Estimated by a model fitted to DFT

Compound	Theory	Remark	Result
zircon-type CaCrO4(110) with an orthorhombic CaTi2O4(010) overlayer	ML-r2SCAN+rVV10	this method failed a lab check: work of separation	work of separation (WoS) 2.5 J m-2
P63/mmc V2AlC(0001) on P63/mmc La(0001)	ML-r2SCAN+rVV10	-	work of separation (WoS) 3.14 J m-2
Fm-3m ZrB12(110) on Im-3m K(110)	ML-r2SCAN+rVV10	-	work of separation (WoS) 1.43 J m-2
body-centered cubic Nb(110) with a tetragonal Zr9S2(001) overlayer	ML-r2SCAN+rVV10	-	work of separation (WoS) 3.74 J m-2
tetragonal TaTe4(100) with a hexagonal VB2(10-12) overlayer	ML-r2SCAN+rVV10	-	work of separation (WoS) 1.73 J m-2
P63/mmc Ti(0001) on P-3m1 Nd2O2Se(0001)	ML-r2SCAN+rVV10	this method failed a lab check: work of separation	work of separation (WoS) 2.3 J m-2
trigonal HfTe2(0001) with a tetragonal CoPt(001) overlayer	ML-r2SCAN+rVV10	-	work of separation (WoS) 1.22 J m-2
cubic ZrN(100) with a cubic Sc3InN(110) overlayer	ML-r2SCAN+rVV10	-	work of separation (WoS) 1.77 J m-2
hexagonal YCu5(0001) with an α-Th(100) overlayer	ML-r2SCAN+rVV10	-	work of separation (WoS) 2.74 J m-2
α-Ge3N4(10-10) with a cubic SrF2(110) overlayer	ML-r2SCAN+rVV10	-	work of separation (WoS) 1.21 J m-2
P21/m HfS3(001) on I-42d SiO2(001)	ML-r2SCAN+rVV10	-	work of separation (WoS) 0.3 J m-2
body-centered cubic Na(100) with an orthorhombic V3B4(112) overlayer	ML-r2SCAN+rVV10	-	work of separation (WoS) 1.17 J m-2
P4/nmm Ta2Se(001) on Pnma Co2Si(100)	ML-r2SCAN+rVV10	-	work of separation (WoS) 1.84 J m-2
Fm-3m Pb(100) on R-3m Sb(01-15)	ML-r2SCAN+rVV10	-	work of separation (WoS) 0.6 J m-2
tetragonal GeO2(101) with a cubic YZn(111) overlayer	ML-r2SCAN+rVV10	this method failed a lab check: work of separation	work of separation (WoS) 3.42 J m-2
Ca(111) on top of Mo-ended SrMoO3(001) (cubic perovskite type)	ML-r2SCAN+rVV10	this method has passed no lab check, and failed one on pairs that react	interfacial cleavage energy 2.15 J m-2
Ce(001) on top of Si-ended V3Si(111) (A15 type)	ML-r2SCAN+rVV10	this method has passed no lab check, and failed one on pairs that react	interfacial cleavage energy 3.2 J m-2
monoclinic TaS3(10-1) with a tetragonal TaAs(103) overlayer	ML-r2SCAN+rVV10	-	work of separation (WoS) 0.5 J m-2
eulytine-type Bi4Ge3O12(110) with a cubic CuI(110) overlayer	ML-r2SCAN+rVV10	-	work of separation (WoS) 0.42 J m-2
CuAu(101) on top of SnO2(100) (rutile type)	ML-r2SCAN+rVV10	this method failed a lab check: a work of adhesion's change between two substrates	interfacial cleavage energy 0.89 J m-2
face-centered cubic Ni(110) with a hexagonal LiPd(10-11) overlayer	ML-r2SCAN+rVV10	-	work of separation (WoS) 3.16 J m-2
P-3m1 MgAl2C2(10-11) on P63mc GaN(10-10)	ML-r2SCAN+rVV10	-	work of separation (WoS) 1.56 J m-2
Ca(111) on top of YSi(010) (CrB type)	ML-r2SCAN+rVV10	this method has passed no lab check, and failed one on pairs that react	interfacial cleavage energy 1.21 J m-2
cubic AgBr(100) with an orthorhombic Y3Ge5(011) overlayer	ML-r2SCAN+rVV10	this method failed a lab check: work of separation	work of separation (WoS) 1.11 J m-2
Pnnm OsAs2(101) on Fm-3m SrS(100)	ML-r2SCAN+rVV10	-	work of separation (WoS) 0.77 J m-2
Pbcn FeAl3Si2(100) on I-42d AgAlSe2(101)	ML-r2SCAN+rVV10	this method failed a lab check: work of separation	work of separation (WoS) 1.13 J m-2
Fm-3m HoAs(100) on I4/mmm K2MgH4(001)	ML-r2SCAN+rVV10	this method failed a lab check: work of separation	work of separation (WoS) 0.64 J m-2
hexagonal CdSe(10-10) with a hexagonal TiB2(10-12) overlayer	ML-r2SCAN+rVV10	this method failed a lab check: work of separation	work of separation (WoS) 1.81 J m-2
tetragonal Sn(110) with a hexagonal Cd(10-10) overlayer	ML-r2SCAN+rVV10	-	work of separation (WoS) 1.07 J m-2
cubic K2PdCl6(111) with a hexagonal C(0001) overlayer	ML-r2SCAN+rVV10	this method failed a lab check: work of separation	work of separation (WoS) 0.2 J m-2
rhombohedral NaErS2(10-14) with a fcc Cu(110) overlayer	ML-r2SCAN+rVV10	this method failed a lab check: work of separation	work of separation (WoS) 1.18 J m-2
cubic KCl(100) with a cubic ScAuSn(110) overlayer	ML-r2SCAN+rVV10	-	work of separation (WoS) 0.52 J m-2